Estimates from a network trained on simulations (not simulated directly).

amorphous Y47Mg31Si22 oxide / ML-r²SCAN (remark: a learned potential made the glass) / form. energy: -3.3 eV atom⁻¹
Si0.79Ta0.21O1.23N0.58 glass / ML-r²SCAN (remark: a learned potential made the glass) / form. energy: -2.2 eV atom⁻¹
amorphous As83Y17 oxide / ML-r²SCAN (remark: a learned potential made the glass) / form. energy: -2.1 eV atom⁻¹
Si0.7Ta0.16Al0.09La0.05O1.44N0.38 glass / ML-r²SCAN (remark: a learned potential made the glass) / form. energy: -2.5 eV atom⁻¹
Si25Sb10Te65 glass (at.%) / ML-r2SCAN+D3 (remark: a learned potential made the glass) / form. energy: 0.0 eV atom⁻¹
Se75Te25 glass / ML-r2SCAN+D3 (remark: a learned potential made the glass) / form. energy: 0.1 eV atom⁻¹
La2O3–SrO–SiO2–TiO2 glass (27.4 mol% La2O3, 35.7 mol% SrO, 20.4 mol% SiO2, 16.6 mol% TiO2) / ML-r²SCAN (remark: a learned potential made the glass) / form. energy: -3.4 eV atom⁻¹
SiO2–Y2O3 glass (85.7 mol% SiO2, 14.3 mol% Y2O3) / ML-r²SCAN (remark: a learned potential made the glass) / form. energy: -3.1 eV atom⁻¹
La2O3–MgO–SiO2 glass (40.8 mol% La2O3, 45.1 mol% MgO, 14.1 mol% SiO2) / ML-r²SCAN (remark: a learned potential made the glass) / form. energy: -3.3 eV atom⁻¹
amorphous Si12Ge4Te60As24 / ML-r2SCAN+D3 (remark: a learned potential made the glass) / form. energy: 0.1 eV atom⁻¹
SiO2–SrO glass (96 mol% SiO2, 4 mol% SrO) / ML-r²SCAN (remark: a learned potential made the glass) / form. energy: -2.9 eV atom⁻¹
Al9Ga4As25Se23S39 glass (at.%) / ML-r2SCAN+D3 (remark: a learned potential made the glass) / form. energy: -0.3 eV atom⁻¹
Ga17Si6Sb28Te49 glass (at.%) / ML-r2SCAN+D3 (remark: a learned potential made the glass) / form. energy: -0.1 eV atom⁻¹
amorphous Si69Mg21Ti10 oxynitride with 31% N / ML-r²SCAN (remark: a learned potential made the glass) / form. energy: -2.3 eV atom⁻¹
amorphous Si71Al20Ti9 oxynitride with 33% N / ML-r²SCAN (remark: a learned potential made the glass) / form. energy: -2.3 eV atom⁻¹
SiO2–TiO2 glass (55 mol% SiO2, 45 mol% TiO2) / ML-r²SCAN (remark: a learned potential made the glass) / form. energy: -2.9 eV atom⁻¹